Formula; Symmetry; Theory; Sunlight absorbed by an opaque piece [%]
Ba2SrCaRh; P4/mmm; ML-r2SCAN; 45.8